| crystal | symmetry | case | theory | remark | result |
|---|---|---|---|---|---|
| glassy Ge-Se-Sb (36 at.% Se and 25 at.% Sb, balance Ge) | - | - | ML-r2SCAN | a learned potential made the glass | low-frequency dielectric constant 25.9 |
| film of Fm-3m TaC(100) on Fm-3m LaP(100) | - | - | ML-r²SCAN+rVV10 with HSE06 band edges | this method failed a lab check | Schottky barrier to the conduction band -0.41 eV |
| Fe3PtC | Pm-3m | - | ML-r2SCAN | without LO-TO splitting | top zone-centre optical mode 691 1/cm |
| Li5AlS4 (201) surface | Pnma | - | ML-r²SCAN+rVV10 | - | ionisation energy 5.21 eV |
| NaCs2IrCl6 | R-3 | - | ML-r²SCAN+rVV10 | - | formation energy -1.74 eV/atom |
| ordered AlAs0.8P0.2 | I-4m2 | - | ML-r²SCAN+rVV10 | - | bulk modulus B 81 GPa |
| amorphous SiO2/HfO2 with an oxide layer of 50% Ba and 50% Gd, at 3.6×10¹⁴ cations/cm² | - | - | ML-r2SCAN | a learned potential made the glass; this method failed a lab check; the HfO2 is largely crystalline | threshold voltage shift -0.970 V |
| hexagonal YInO3 | P6_3cm | In-site Sn, in the growth environment that most promotes this defect | ML-r²SCAN with HSE06 band edges | further charges may be stable | ΔHf (EF = E_VBM + Eg/2) -0.93 eV |
| TaNi2Ga/Cd2SeTe(110) | - | - | ML-r2SCAN | - | interfacial energy 0.89 J/m^2 |
| 2L-TiNbSe4 | - | - | ML-r²SCAN+rVV10 | this method failed a lab check | separation work 0.356 J/m^2 |
| film of Pnma ZrPtGe(100) on Pnma CaSnO3(001) | - | - | ML-r²SCAN+rVV10 with HSE06 band edges | this method failed a lab check | Schottky barrier to the conduction band 0.20 eV |
| RhPb/6H-SiC(0001) | - | - | ML-r2SCAN | - | interfacial energy 0.89 J/m^2 |
| Zr8Cu3Rh | P4/mmm | - | ML-r2SCAN | - | Drude plasma frequency 3.42 eV |
| C7H4N2F2 | P-1 | - | ML-r2SCAN | without LO-TO splitting | top zone-centre optical mode 3200 1/cm |
| amorphous Mo51Al49 oxide | - | - | ML-r2SCAN | a learned potential made the glass | low-frequency dielectric constant 9.6 |
| SmHoP2O8 (010) surface | Pm | from the bulk band edges | ML-HSE06 | 4f levels left out | ionisation energy 8.54 eV |
| BiGaS3 | Ama2 | Eu on Ga's site | ML-r²SCAN with HSE06 band edges | further charges may be stable | ε(0/+1) − Ev 0.37 eV |
| Ti3Ni9Pd2Pt4 | Cmmm | - | ML-r2SCAN | - | shear modulus 101 GPa |
| CoSn2O5 | Cmcm | 300 K | ML-r²SCAN+U | - | lattice thermal conductivity κl in the absence of isotopic disorder 7.7 W/(m·K) |
| C5H5N6NaO | P2_1/c | - | ML-HSE06 | - | ε_inf 2.68 |
| Fm-3m KBr(100) with a P2_13 OsSi(110) overlayer | - | - | ML-r²SCAN+rVV10 | this method failed a lab check | interface separation energy 0.40 J/m^2 |
| AlxGa1−xAs (x = 0.1875)/In0.25Al0.6875Ga0.0625As0.875P0.125 heterojunction (substrate: GaAs(001)) | - | - | ML-HSE06+SOC | this method failed a lab check | VBM of Al0.1875Ga0.8125As relative to In0.25Al0.6875Ga0.0625As0.875P0.125 0.25 eV |
| Pt | Fm-3m | dilute W solute | ML-r2SCAN | - | ΔH_sol (elemental solute reference) -1.91 eV |
| NiPtCuGa | F-43m | - | ML-r2SCAN | - | shear modulus 39.3 GPa |
| Ba2Mn(OCl)6 | P2_1/c | - | ML-HSE06, on the structure from r²SCAN+U | - | ε_inf 3.36 |
| glassy aluminum magnesium lanthanum silicon oxide (Al0.68Mg0.13La0.11Si0.08O1.475) | - | - | an ML model of a learned potential | - | mass density (ρ) 3.37 g/cm³ |
| MnSnTe2 | R-3m | - | ML-r²SCAN+rVV10 | - | shear modulus 28.5 GPa |
| CaZr2CrO8 | Cmmm | - | ML-r2SCAN | - | bulk modulus B 170 GPa |
| Hf3InN | Cmcm | neutral missing N atom, nitrogen chemical potential at its upper limit | ML-r2SCAN | - | defect formation enthalpy ΔHf 4.58 eV |
| Pnma GdAlO3(100) with a Pnma ZrPtGe(001) overlayer | - | - | ML-r²SCAN+rVV10 | this method failed a lab check | interface separation energy 1.82 J/m^2 |
| NbSi | P213 | - | ML-r2SCAN | - | intrinsic resistivity at 300 K 22.6 micro-ohm cm |
| TlAlO2 | P-3 | - | ML-r2SCAN | - | shear modulus 26.3 GPa |